KCa12Si4O26S2F (space group R-3m) | ML-hybrid DFT (HSE06) | electronic permittivity 2.69
MoSnMgO6 (space group P-1) | ML-r2SCANh | electronic permittivity 4.40
Re9Sr14Na7O49 (space group R3) | ML-DFT (r2SCAN) | electronic permittivity by r2SCAN 3.91
ZnLi2SeTe (space group C2/c) | ML-DFT (r2SCAN) | electronic permittivity 5.30
Tl3Ba3Cs3SI10 (space group Cm) | ML-DFT (r2SCAN) | electronic permittivity by r2SCAN 3.54
Sr2AsI (space group R3) | ML-r2SCAN and r2SCAN+rVV10 | electronic permittivity 5.40
TiCs2IBr5 (space group P2_1) | ML-hybrid DFT (HSE06) | electronic permittivity 3.67
NaMgBi (space group Pbca) | ML-DFT (r2SCAN) | electronic permittivity 11.2
Ga2Li2SiSe6 (space group P1) | ML-DFT (r2SCAN) | electronic permittivity by r2SCAN 5.42
Y7Ta3O18 (space group C2/m) | ML-DFT (r2SCAN) | electronic permittivity by r2SCAN 4.25
MnSn8Sb2Te14Pb7 (space group R-3) | ML-DFT (r2SCAN) | electronic permittivity by r2SCAN 25.0
CrLi2Cl4 (space group C2/m) | ML-r2SCAN+U+rVV10 and HSE06 | electronic permittivity 2.91
C10H13BrN2O4 (space group P2_1) | ML-DFT (r2SCAN) | electronic permittivity by r2SCAN 2.78
Ga2TeSe2 (space group I41md) | ML-hybrid DFT (HSE06) | electronic permittivity 6.26
MoCo2Zr2SrF18 (space group R-3) | ML-r2SCAN+U and HSE06 | electronic permittivity 2.14
sodium tetraselenophosphate (space group Pmn2_1) | ML-hybrid DFT (HSE06) | electronic permittivity 4.15
CdSb4Se7 (space group P-3m1) | ML-DFT (r2SCAN) | electronic permittivity by r2SCAN 19.3
Pb2PtO6 (space group Pnnm) | ML-DFT (r2SCAN) | electronic permittivity 8.7
Zn2MnP2O8 (space group P2_1/c) | ML-r2SCAN+U and HSE06 | electronic permittivity 2.69
TaK3S4 (space group Immm) | ML-r2SCAN and r2SCAN+rVV10 | electronic permittivity 3.46
niobium pentoxide (space group Cmcm) | ML-DFT (r2SCAN) | electronic permittivity 4.40
Ga2Ag2SeS3 (space group C2) | ML-DFT (r2SCAN) | electronic permittivity by r2SCAN 6.60
Al6NbSr9RbTe20 (space group I222) | ML-hybrid DFT (HSE06) | electronic permittivity 6.25
Ti6Ga2O13 (space group C2/m) | ML-DFT (r2SCAN) | electronic permittivity by r2SCAN 5.78